Approximate values from a learned model (not first-principles results).

1. MnNb₂NiSn₂O₁₂ [No. 11], for T = 300 K: ML-r²SCAN+U lattice contribution to thermal conductivity in the isotopically pure limit 7 W/(m·K)
2. KYMg4Te6 [I4/m], temperature: 300: ML-r2SCAN κL (avg., isotopically pure, 300 K, r2SCAN-BTE) 1.0 W/(m·K)
3. Sr4SnTe5 [I4], at 300 K: ML-r²SCAN+rVV10 lattice contribution to thermal conductivity in the isotopically pure limit 2.8 W/(m·K)
4. GeMoS₄ [No. 187], temperature: 300: ML-r²SCAN+rVV10 κL (avg., isotopically pure, 300 K, r2SCAN-BTE) 51 W/(m·K)
5. intermetallic K₃CuSn₄ [No. 59], temperature: 300: ML-r2SCAN κL (avg., isotopically pure, 300 K, r2SCAN-BTE) 0.6 W/(m·K)
6. LaIn3Se6 [R-3]: ML-r²SCAN+rVV10 κL (avg., isotopically pure, 300 K, r2SCAN-BTE) 0.9 W/(m·K)
7. BaCa₃Hf₃MgO₁₁ [No. 74]: ML-r2SCAN κL (avg., isotopically pure, 300 K, r2SCAN-BTE) 2.4 W/(m·K)
8. rubidium tin antimonide (Rb₈SnSb₄) [No. 227], for T = 300 K: ML-r²SCAN+rVV10 lattice contribution to thermal conductivity in the isotopically pure limit 0.6 W/(m·K)
9. strontium scandium oxide (SrSc₄O₇) [No. 62]: ML-r2SCAN κL (avg., isotopically pure, 300 K, r2SCAN-BTE) 4 W/(m·K)
10. Ca₂In₂TeS₄ [No. 1]: ML-r²SCAN+rVV10 κL (avg., isotopically pure, 300 K, r2SCAN-BTE) 1.7 W/(m·K)
11. NaHg₂IO₆ [No. 14], for T = 300 K: ML-r2SCAN lattice contribution to thermal conductivity in the isotopically pure limit 1.5 W/(m·K)
12. CsSr2SnS4Cl [I4/mcm], at 300 K: ML-r²SCAN+rVV10 lattice contribution to thermal conductivity in the isotopically pure limit 1.2 W/(m·K)
13. MnAl₂Se₂S₂ [No. 5], for T = 300 K: ML-r2SCAN lattice contribution to thermal conductivity in the isotopically pure limit 8 W/(m·K)
14. MgBeSiB₅ [No. 14], temperature: 300: ML-r2SCAN κL (avg., isotopically pure, 300 K, r2SCAN-BTE) 16 W/(m·K)
15. LiH₂PO₄ [No. 25], for T = 300 K: ML-r2SCAN lattice contribution to thermal conductivity in the isotopically pure limit 4 W/(m·K)
16. yttrium bismuth telluride (YBi₃Te₆) [No. 11]: ML-r²SCAN+rVV10 κL (avg., isotopically pure, 300 K, r2SCAN-BTE) 0.8 W/(m·K)
17. magnesium vanadium oxide (Mg₃V₂O₈) [No. 64]: ML-r2SCAN κL (avg., isotopically pure, 300 K, r2SCAN-BTE) 10 W/(m·K)
18. K3BAs2 [C2/c]: ML-r²SCAN+rVV10 κL (avg., isotopically pure, 300 K, r2SCAN-BTE) 0.8 W/(m·K)
19. TlBiHf₂(BO₃)₄ [No. 148], temperature: 300: ML-r2SCAN κL (avg., isotopically pure, 300 K, r2SCAN-BTE) 1.6 W/(m·K)
20. LiSrAsS₃ [No. 14], temperature: 300: ML-r²SCAN+rVV10 κL (avg., isotopically pure, 300 K, r2SCAN-BTE) 1.3 W/(m·K)
21. AgAuSSe₃ [No. 9], for T = 300 K: ML-r2SCAN lattice contribution to thermal conductivity in the isotopically pure limit 0.8 W/(m·K)
22. sodium barium niobium chloride (Na₂BaNb₆Cl₁₈) [No. 148], for T = 300 K: ML-r2SCAN lattice contribution to thermal conductivity in the isotopically pure limit 0.8 W/(m·K)
23. cesium hydride (CsH) [No. 225], for T = 300 K: ML-r2SCAN lattice contribution to thermal conductivity in the isotopically pure limit 2.8 W/(m·K)
24. CaSiN2 [Pbca], at 300 K: ML-r2SCAN lattice contribution to thermal conductivity in the isotopically pure limit 3.1 W/(m·K)
25. Li₄PdP₂S₈ [No. 2], for T = 300 K: ML-r²SCAN+rVV10 lattice contribution to thermal conductivity in the isotopically pure limit 2.2 W/(m·K)
26. Na2Sr3ThBi3S11 [P-1], temperature: 300: ML-r²SCAN+rVV10 κL (avg., isotopically pure, 300 K, r2SCAN-BTE) 1.0 W/(m·K)
27. kieserite-type CoSeO₄·H₂O, for T = 300 K: ML-r²SCAN+U lattice contribution to thermal conductivity in the isotopically pure limit 2.6 W/(m·K)
28. Ba₆Ti₂Mn₂CoO₁₇ [No. 31], for T = 300 K: ML-r²SCAN+U lattice contribution to thermal conductivity in the isotopically pure limit 2.6 W/(m·K)
29. CsGaSb4 [C2], temperature: 300: ML-r²SCAN+rVV10 κL (avg., isotopically pure, 300 K, r2SCAN-BTE) 1.0 W/(m·K)
30. barium strontium vanadium sulfide (BaSrVS₄) [No. 2], temperature: 300: ML-r²SCAN+rVV10 κL (avg., isotopically pure, 300 K, r2SCAN-BTE) 0.8 W/(m·K)
31. C₁₂H₂₀S₆ [No. 162]: ML-r²SCAN+rVV10 κL (avg., isotopically pure, 300 K, r2SCAN-BTE) 1.8 W/(m·K)
32. MgAlZnAgS4 [I-42m], at 300 K: ML-r2SCAN lattice contribution to thermal conductivity in the isotopically pure limit 4 W/(m·K)